Machine-learning estimates, not calculations

Calculations on a film of Ni (111) on CrB-type VB (101) with surrogate r2SCAN+rVV10 (remark: this method has passed no lab check, and failed one on pairs that react) yield an ideal work of separation (W_sep) of 4.4 J m⁻².
With surrogate r2SCAN+rVV10, we obtain for cubic GaP (110) covered by rhombohedral LaAlO3 (11-20) a separation work of 1.8 J m⁻².
With surrogate r2SCAN+rVV10, we obtain for triclinic In4Sn3O12 (001) covered by cubic LaH2 (111) (remark: this method failed a lab check: work of separation) a separation work of 2.8 J m⁻².
Calculations on cubic ScNiSb (110) covered by monoclinic Ga2Se3 (010) with surrogate r2SCAN+rVV10 yield a separation work of 1.3 J m⁻².